Predictions of a model fitted to DFT for materials that may not exist (not simulated directly).

the orthorhombic YAgIn (114) surface (space group Imma) was studied in ML-RPBE, where its RPBE ΔE_ads(*H) equals -0.5 eV.